Estimates for ideal, clean interfaces

Crystal & Theory & Remark & Result \\
\hline
P63/mmc Zn(0001) on Fd-3m ZrMo2(110) & ML-r2SCAN+rVV10 & - & work of separation (WoS) 3.35 J m-2 \\
Cu$_{3}$Au (111) on a Si$_{2}$N$_{2}$O (010) substrate & ML-r2SCAN+rVV10 & this method failed its lab check & interfacial cleavage energy 1.59 J m-2 \\
KTbS$_{2}$ (10-14) (R-3m) covered by Ga (111) (Cmce) & ML-r2SCAN+rVV10 & this method failed a lab check: work of separation & work of separation (WoS) 0.82 J m-2 \\
Ti$_{2}$O (0001) (P-3m1) covered by TaN (11-20) (P-6m2) & ML-r2SCAN+rVV10 & - & work of separation (WoS) 4.88 J m-2 \\
P4/nmm CuMnAs(001) on Pnma TiB(001) & ML-r2SCAN+rVV10 & - & work of separation (WoS) 3.84 J m-2 \\
CsICl$_{2}$ (10-11) (R-3m) covered by CuInSe$_{2}$ (101) (I-42d) & ML-r2SCAN+rVV10 & - & work of separation (WoS) 0.63 J m-2 \\
P4/mcc TaTe4(100) on C2/m NbAs2(001) & ML-r2SCAN+rVV10 & - & work of separation (WoS) 1.25 J m-2 \\
RbLuSe$_{2}$ (10-14) (R-3m) covered by Sr$_{2}$NI (10-14) (R-3m) & ML-r2SCAN+rVV10 & - & work of separation (WoS) 1.05 J m-2 \\
CaTi$_{2}$O$_{4}$ (021) (Cmcm) covered by Cu (100) (Fm-3m) & ML-r2SCAN+rVV10 & - & work of separation (WoS) 2.57 J m-2 \\
I41/amd Mo2N(001) on P4/nmm BiOBr(001) & ML-r2SCAN+rVV10 & this method failed a lab check: work of separation & work of separation (WoS) 0.76 J m-2 \\
BeS (110) (F-43m) covered by Ru (0001) (P6$_{3}$/mmc) & ML-r2SCAN+rVV10 & this method failed a lab check: work of separation & work of separation (WoS) 1.78 J m-2 \\
Sc (0001) on an YB$_{2}$ (10−11) substrate & ML-r2SCAN+rVV10 & this method has passed no lab check, and failed one on pairs that react & interfacial cleavage energy 2.73 J m-2 \\
P42/mnm TaO2(100) on P6/mmm YSi2(10-11) & ML-r2SCAN+rVV10 & - & work of separation (WoS) 0.92 J m-2 \\
Ni$_{3}$S$_{2}$ (01-12) (R32) covered by V$_{3}$Si (110) (Pm-3n) & ML-r2SCAN+rVV10 & - & work of separation (WoS) 4.66 J m-2 \\
TiRu (110) (Pm-3m) covered by Fe (110) (Im-3m) & ML-r2SCAN+rVV10 & - & work of separation (WoS) 4.63 J m-2 \\
I4/mcm Ta2Ni(211) on R-3m Bi(0001) & ML-r2SCAN+rVV10 & - & work of separation (WoS) 2.15 J m-2 \\
KHoS$_{2}$ (0001) (R-3m) covered by Al$_{2}$O$_{3}$ (0001) (R-3c) & ML-r2SCAN+rVV10 & - & work of separation (WoS) 0.79 J m-2 \\
K (110) on an Al-terminated AlB$_{2}$ (0001) substrate & ML-r2SCAN+rVV10 & this method has passed no lab check, and failed one on pairs that react & interfacial cleavage energy 0.81 J m-2 \\
P-6m2 WC(10-10) on Fm-3m K2PdCl6(111) & ML-r2SCAN+rVV10 & this method failed a lab check: work of separation & work of separation (WoS) 0.36 J m-2 \\
RuSi (110) (P2$_{1}$3) covered by PbTe (110) (Fm-3m) & ML-r2SCAN+rVV10 & - & work of separation (WoS) 1.53 J m-2 \\
SiTe$_{2}$ (0001) (P-3m1) covered by Cu$_{3}$Sn (021) (Pmmn) & ML-r2SCAN+rVV10 & - & work of separation (WoS) 0.91 J m-2 \\
SrTl (111) (Pm-3m) covered by LaZn$_{5}$ (11-21) (P6/mmm) & ML-r2SCAN+rVV10 & - & work of separation (WoS) 1.64 J m-2 \\
Li$_{3}$Sb (111) (Fm-3m) covered by SnO$_{2}$ (100) (P4$_{2}$/mnm) & ML-r2SCAN+rVV10 & - & work of separation (WoS) 1.36 J m-2 \\
YbIn (110) (Pm-3m) covered by Sr$_{3}$SnO (110) (Pm-3m) & ML-r2SCAN+rVV10 & - & work of separation (WoS) 1.09 J m-2 \\